Au vacancy migration in AuSbAs (P2_13) (path: the easiest) was studied in ML-r2SCAN on a learned potential's paths, where its migration energy barrier equals 1.40 eV. Sc and N on each other's sites in ScVN2 (R-3m) (charge: 0) was studied in ML-r2SCAN, where its E_f (close antisite pair) equals 11.81 eV. glassy Y18.3Si16.8Ti2.2O56.3N6.3 was studied in ML-r2SCAN (remark: a learned potential made the glass), where its predicted bandgap with tail states equals 3.15 eV. the interface of SrSn0.5Ge0.5O3 with Sr0.5Ca0.5Sn0.25Ti0.75O3, coherently strained to (001)-oriented KNbO3 was studied in an ML model of a dielectric-dependent hybrid with spin–orbit coupling (remark: this method failed a lab check), where its Ev(first layer) - Ev(second layer) equals -0.24 eV.